Machine-learning estimates, not calculations

{"compound": "monoclinic Cu6Sn5 (001) covered by tetragonal Nb3B2 (100)", "method": "surrogate r2SCAN+rVV10", "work of separation [J/m²]": 3.6}